formula & symmetry & method & result \\
\hline
orthorhombic Mg3Ga9Rh2 & Immm & ML-r2SCAN & imaginary part of the interband dielectric function at 1.25 eV 37.3 \\
MgGa2Fe4Pd & P2/m & ML-r2SCAN & largest principal plasma frequency 5.40 eV \\
orthorhombic CuTi5 & Cmmm & ML-r2SCAN & localised surface plasmon Q factor (−ε1/ε2) for 633 nm light 0.15 \\
Li8AsSb3Br4 & R-3m & ML-r2SCAN+rVV10 shifted to the HSE06 gap & refractive index for 589 nm light polarised normal to the c axis 3.06 \\